Rough figures, taken from calculations and perturbed at random

Formula, System, Theory, Remark, Result
4H-SiC, nearest-neighbour configuration of B on the C sublattice and Cl substituting for C, approximate HSE06, -, binding energy of the 0 complex 1.04 eV
beta-Ga2O3, S_O-V_Ga pair, approximate HSE06, S_O–v_Ga(+3) can rearrange into a lower defect; S_O–v_Ga can rearrange into a lower defect; v_Ga(+1) can rearrange into a lower defect; the host may rearrange around v_Ga(+1); v_Ga can rearrange into a lower defect, pair binding energy (S_O(+2) + v_Ga(+1) → S_O–v_Ga(+3)) 6.32 eV